Estimates, from a fitted model

Table. ML-estimated refractive index.
Ba0.011Sr0.175Cd0.273Pb0.541F2: 1.7
Er2Cd3S6: 2.4
Na3AsSe4: 2.3
Zn5As2O10: 1.8
KY(TeO4)2: 1.8
K2Sr2Cr3O12: 1.9
Eu3Al2Si6O18: 1.7
RbTaBe4O7: 1.8
Cs0.12Rb1.88PtF6: 1.5
Zr3Br7: 2.6
Al0.26Ga0.74As: 3.3
NdYO3: 2.1
KH2NO4: 1.5
GdSbSeBr3Cl9: 1.9
Cs4Zn2AgBr9: 1.7
K2Cu2(SeO4)3: 1.7
Sr2GeO4: 1.8
Eu2BBrP2: 2.8
Al0.8Ga0.2N (#186): 2.1
Si0.2Ge0.8O2: 1.7
K2NiH12S2O14: 1.5
Li6CdF8: 1.4
Rb2RuO3: 2.1
LiBr0.43Cl0.57: 1.7